crystal; space group; case; theory; ionization energy [eV]
yttrium tungsten oxide Y6WO12; #148; (21-34) surface, from the bulk band edges; ML-DFT (r2SCAN); 5.7
calcium aluminum niobium oxide Ca2AlNbO6; #148; (10-11) surface, from the bulk band edges; ML-hybrid DFT (HSE06); 6.2
Sr2ZnGe3(PO4)6; #1; (1-10) surface, from the bulk band edges; ML-DFT (r2SCAN); 8.2
potassium niobium fluoride K2NbF7; #15; (10-1) surface, from the bulk band edges; ML-hybrid DFT (HSE06); 9.8